Machine-learning estimates for possibly hypothetical materials

Within ML-r2SCAN meta-GGA, YNi2Si2 (No. 139) is found to have an ε2^inter(5 eV) of 8.27.